Machine-learning estimates, not calculations

alpha-SnO, substitutional carbon on the oxygen site paired with a tin vacancy (C<sub>O</sub>–V<sub>Sn</sub>) by surrogate DFT-HSE06 → pair binding energy (isolated defects minus complex) for (C<sub>O</sub>–V<sub>Sn</sub>)<sup>••••</sup> formed from C<sub>O</sub><sup>••••</sup> + V<sub>Sn</sub>′′ + 2 h⁺ 4.25 eV
tungstenite (WS<sub>2</sub>) (space group #194), substitutional beryllium on the tungsten site paired with substitutional indium on the tungsten site (Be<sub>W</sub>–In<sub>W</sub>) by ML-DFT-HSE06 → pair binding energy (isolated defects minus complex) for neutral defects 0.7 eV